Estimates for ideal, clean interfaces

Compound & Theory & Remark & Interface separation energy [J m⁻²] \\
\hline
MgPd(100) on top of YN(100) & ML-r2SCAN+rVV10 & this method failed a lab check: work of separation & 1.71 \\
TaB(010) on top of Nb$_4$N$_5$(100) & ML-r2SCAN+rVV10 & - & 3.5 \\
PrB$_6$(111) on top of Hf$_3$Al$_3$C$_5$(0001) & ML-r2SCAN+rVV10 & - & 2.65 \\
P-31m Ta2N(0001) on I4/mcm CoSn2(100) & ML-r2SCAN+rVV10 & - & 3.25 \\